* DyNiSi2 (space group Cmcm): ML-r²SCAN LSPR quality factor −ε′/ε″ (λ = 633 nm) 0.00
* Mg3 O1 Te2 (space group Cc): ML-HSE predicted band-gap energy (incl. SOC) 2.61 eV
* Si0.78125Ge0.125Sn0.09375–Al0.125Ga0.875P0.5Sb0.5 heterointerface, strained to Si0.34375Ge0.65625 (001): ML-HSE06 + SOC predicted bandgap of Al0.125Ga0.875P0.5Sb0.5 1.10 eV
* ordered Cs0.8K0.2I (space group I4), neutral point defect V_I: ML-r2SCAN+rVV10 vacancy-induced change in total magnetic moment 0.983 μ_B
* Ir1 Mg4 Pt3 (space group Pmm2): ML-r²SCAN ρλ along the most favorable axis 12.6 ×10⁻¹⁶ Ω m²
* Cu1 Ga2 Pd3 (space group Ibam): ML-r²SCAN reflectivity (650 nm) 58.9 %
* Au4 Ba1 Ge1 (space group Cmcm): ML-r²SCAN unscreened Drude ħω_p 3.65 eV
* As2 Rh6 Sb3 Se1 (space group C2/m): ML-r2SCAN+rVV10 minimum plasma energy ħω_p 2.58 eV
* tetragonal WSi2(110) grown on trigonal La2O2Se(0001): ML-r2SCAN+rVV10 shortest nearest-neighbour distance across the interface 1.82 angstrom
* Al1 Ba1 Mn1 (space group Imma), neutral point defect V_Mn, Mn-rich chemical potentials: ML-r²SCAN formation energy of the unrelaxed defect 1.00 eV
* B2 Ba2 Cl1 O6 Yb1 (space group P2_1/m): ML-r²SCAN Poisson's ratio ν 0.303
* Cu1 Te4 V2 (space group F-43m): ML-r²SCAN normalized volume derivative of the magnetic moment, (V/M)(dM/dV) 0.61